* Ga5Ir3Sm4 [Amm2], (011) surface: ML-r2SCAN meta-GGA surface energy γ 1.2 J/m2
* Pt5Ga3 on N-terminated diamond(001): ML-r2SCAN with HSE06 band edges (remark: this method failed a lab check) n-SBH 3.3 eV
* a-Co54Ga21P16B9: ML-r2SCAN meta-GGA (remark: a learned potential made the glass; the modulus is about 15% above a fully relaxed glass's) modulus of elasticity in tension 150 GPa
* Fe2O5Se [C2/m]: ML-r2SCAN meta-GGA electronic part of the relative permittivity (εel) 4.8
* BeCaSe2 [P-4m2], Se(Be): ML-DD-RSH-CAM (remark: further charges may be stable) (+/0) level relative to the valence band maximum 0.9 eV
* Ba0.5Sr0.5Sn0.5Ge0.5O3/Ba0.5Sr0.5TiO3 on KTa0.75Sb0.25O3(001): an ML model of a dielectric-dependent hybrid+SOC (remark: this method failed a lab check) VBO (Ba0.5Sr0.5Sn0.5Ge0.5O3 − Ba0.5Sr0.5TiO3) -0.5 eV
* La4BaS7 [Cm]: ML-r2SCAN meta-GGA static dielectric constant κ 22
* YRh3Ag2 [P-3m1], (10-14) surface: ML-r2SCAN meta-GGA E_vac − EF 4.1 eV